# Neural-network predictions for known or invented materials

Q: What does ML-r2SCAN give for Pd13In3 (Amm2)?
A: The plasma energy ħω_p is 4.2 eV.

Task: estimate the ML-HSE06+SOC result for the InAs0.625P0.375–ZnSe0.8125Te0.1875 heterointerface, strained to In0.5Ga0.5As (001) (remark: this method failed a lab check).
Answer: ΔEc (second layer relative to the first layer) 0.7 eV

Q: What does ML-PBEsol give for Rh4BSe3 (R-3m)?
A: The shear modulus is 40 GPa.

Task: estimate the ML-r2SCAN on a learned potential's paths result for interstitial Ru diffusion in RuTiO4 (I41md) (path: the easiest).
Answer: migration barrier 0.9 eV

Q: What does ML-r2SCAN+rVV10 give for PtLa6Te2 (P-62m)?
A: The predicted bandgap energy is 0.0 eV.

Task: estimate the ML-r2SCAN+rVV10 result for amorphous Hf51Fe49 oxide (remark: a learned potential made the glass).
Answer: energy of formation -3.0 eV per atom

Q: What does ML-r2SCAN+rVV10 give for amorphous Si50Na39B11 oxide (remark: a learned potential made the glass)?
A: The energy of formation is -2.7 eV per atom.

Q: What does ML-r2SCAN+rVV10 give for Ag6Cd3ScGe3S14 (P42cm)?
A: The E_f is -0.5 eV per atom.

Q: What does ML-r2SCAN give for silicon aluminum scandium oxynitride glass (Al/(Si+Al+Sc) = 0.3, Sc/(Si+Al+Sc) = 0.2, N/(N+O) = 0.34) (remark: a learned potential made the glass)?
A: The predicted band gap including tail states is 3.1 eV.

Q: What does ML-r2SCAN with HSE06's shift give for Zr0.84Ti0.16O2 glass (remark: a learned potential made the glass; this method failed a lab check)?
A: The predicted band gap energy by the Tauc method is 4.5 eV.

Q: What does ML-r2SCAN give for CuSeO4·H2O (P-1)?
A: The isotopically pure average lattice thermal conductivity at room temperature (r2SCAN, BTE) is 2.7 W m-1 K-1.

Q: What does ML-r2SCAN+rVV10 with HSE06 band edges give for Pm-3m TmAu(110) on Cmcm CaPtO3(010) (remark: this method failed a lab check; 4f levels left out)?
A: The barrier height ΦBn is 0.8 eV.

Q: What does ML-r2SCAN give for the (111) surface of PtZrGe (F-43m)?
A: The surface energy σ is 1.9 J m⁻².

Task: estimate the ML-r2SCAN+rVV10 with HSE06 band edges result for the Cd(0001)/rock salt-structured NaCl(001) interface.
Answer: barrier height ΦBn 2.8 eV

Q: What does ML-r2SCAN give for LaNi3BAs2 (P3m1)?
A: The E_f is -0.6 eV per atom.

Task: estimate the ML-HSE06+SOC result for the In0.75Al0.25As–In0.25Al0.75As0.5625Sb0.4375 heterointerface, strained to GaSb (001) (remark: this method failed a lab check).
Answer: ΔEv (first layer relative to the second layer) -0.1 eV